Estimates for ideal, clean interfaces

When the fcc Cu(110)/orthorhombic InOF(011) interface is calculated with ML-estimated r2SCAN+rVV10 (remark: this method failed a lab check: work of separation), the work of separation is 1.24 J/m².

When the rhombohedral Sr2NBr(10-14)/rhombohedral AlF3(11-20) interface is calculated with ML-estimated r2SCAN+rVV10, the work of separation is 0.67 J/m².

We ran ML-estimated r2SCAN+rVV10 on Im-3m Nb(100) on P41212 TeO2(101) (remark: this method failed a lab check: work of separation) and found that its work of separation is 3.59 J/m².

We ran ML-estimated r2SCAN+rVV10 on I41md NbAs(001) on P-3m1 PdTe2(0001) and found that its work of separation is 2.75 J/m².

We ran ML-estimated r2SCAN+rVV10 on I4/mmm Ba2PbO4(112) on Fm-3m LiI(111) and found that its work of separation is 0.89 J/m².

When R-3c Ti2O3(0001) on Im-3m W(111) is calculated with ML-estimated r2SCAN+rVV10, the work of separation is 2.83 J/m².

We ran ML-estimated r2SCAN+rVV10 on P63/mmc Zn(0001) on I4/mmm Sr4P2O(001) (remark: this method failed a lab check: work of separation) and found that its work of separation is 1.12 J/m².

When the cubic LaPb3(111)/trigonal SrMg2Sb2(0001) interface is calculated with ML-estimated r2SCAN+rVV10 (remark: this method failed a lab check: work of separation), the work of separation is 0.8 J/m².

When the fcc Au(100)/half-Heusler ZrCoBi(110) interface is calculated with ML-estimated r2SCAN+rVV10 (remark: this method failed a lab check: work of separation), the work of separation is 2.36 J/m².

When P63mc MoN(11-20) on P21/c MoO2(10-1) is calculated with ML-estimated r2SCAN+rVV10, the work of separation is 3 J/m².

When the tetragonal Y2BiO2(103)/tetragonal ZrO2(001) interface is calculated with ML-estimated r2SCAN+rVV10 (remark: this method failed a lab check: work of separation), the work of separation is 1.51 J/m².

When the cubic PbTiO3(110)/cubic ScF3(100) interface is calculated with ML-estimated r2SCAN+rVV10, the work of separation is 1.42 J/m².

We ran ML-estimated r2SCAN+rVV10 on the tetragonal Pd4Se(001)/Ruddlesden-Popper Ca3Ti2O7(100) interface (remark: this method failed a lab check: work of separation) and found that its work of separation is 1.68 J/m².

We ran ML-estimated r2SCAN+rVV10 on the hexagonal WC(10-11)/trigonal MgAl2C2(10-11) interface (remark: this method failed a lab check: work of separation) and found that its work of separation is 2.31 J/m².

When the orthorhombic NiSi(011)/trigonal La2O2S(01-11) interface is calculated with ML-estimated r2SCAN+rVV10 (remark: this method failed a lab check: work of separation), the work of separation is 1.49 J/m².

We ran ML-estimated r2SCAN+rVV10 on the Re(0001)–MoSi2(110) (molybdenum disilicide type) interface (remark: this method has passed no lab check, and failed one on pairs that react) and found that its work of separation is 4.69 J/m².

We ran ML-estimated r2SCAN+rVV10 on the CsCl-type LiTl(111)/cubic CsAu(110) interface (remark: this method failed a lab check: work of separation) and found that its work of separation is 0.71 J/m².

When the cubic BaMoO3(100)/hexagonal Co(10-10) interface is calculated with ML-estimated r2SCAN+rVV10, the work of separation is 2.59 J/m².

We ran ML-estimated r2SCAN+rVV10 on the cubic NbO(100)/orthorhombic Ba2ZnAs2(010) interface (remark: this method failed a lab check: work of separation) and found that its work of separation is 1.13 J/m².

We ran ML-estimated r2SCAN+rVV10 on the orthorhombic BaAg2(112)/orthorhombic VB(010) interface and found that its work of separation is 2.26 J/m².

We ran ML-estimated r2SCAN+rVV10 on the hexagonal NiAs(10-10)/orthorhombic InS(100) interface (remark: this method failed a lab check: work of separation) and found that its work of separation is 0.21 J/m².

We ran ML-estimated r2SCAN+rVV10 on the orthorhombic Pd2B(101)/orthorhombic ScAlN2(100) [wurtzite (11-20)] interface (remark: this method failed a lab check: work of separation) and found that its work of separation is 2.05 J/m².

We ran ML-estimated r2SCAN+rVV10 on the Tl(0001)–BN(110) (zinc blende structure) interface (remark: this method failed its lab check) and found that its work of separation is 0.74 J/m².

When Cu(001) on MoSi2(110) (molybdenum disilicide structure) is calculated with ML-estimated r2SCAN+rVV10 (remark: this method has passed no lab check, and failed one on pairs that react), the work of separation is 3.32 J/m².

We ran ML-estimated r2SCAN+rVV10 on Pnnm InS(010) on P6322 BaAl2O4(0001) and found that its work of separation is 1.11 J/m².

When the tetragonal TiAl3(112)/CsCl-type LiTl(111) interface is calculated with ML-estimated r2SCAN+rVV10, the work of separation is 1.47 J/m².

When the orthorhombic NiGe(101)/fcc Pt(111) interface is calculated with ML-estimated r2SCAN+rVV10, the work of separation is 3.74 J/m².

We ran ML-estimated r2SCAN+rVV10 on the α-Bi2Ti4O11(100)/orthorhombic SrNb6O16(010) interface and found that its work of separation is 0.84 J/m².

When the cubic BaMoO3(100)/tetragonal BaZrN2(001) interface is calculated with ML-estimated r2SCAN+rVV10 (remark: this method failed a lab check: work of separation), the work of separation is 3.42 J/m².

We ran ML-estimated r2SCAN+rVV10 on the hexagonal AlB2(10-11)/orthorhombic CaZrO3(001) interface (remark: this method failed a lab check: work of separation) and found that its work of separation is 1.38 J/m².

When Pnma Ru2Si(100) on Pm-3n W(111) is calculated with ML-estimated r2SCAN+rVV10, the work of separation is 7.16 J/m².

When the cubic CaS(100)/cubic C(111) interface is calculated with ML-estimated r2SCAN+rVV10, the work of separation is 0.88 J/m².